Estimated by a model fitted to DFT

4H-SiC, first-neighbour pair formed by the V_C defect and one Na atom in an interstitial position by estimated HSE06 → binding energy of the complex formed via v_C(+2) + Na_i(+1) → v_C–Na_i(+3) -0.33 eV